At the ML-DFT-r2SCAN level, a (21-30) slab of Na3Sr3AlP4 (#186) shows an estimated forbidden gap width at the crystal surface of 1.2 eV.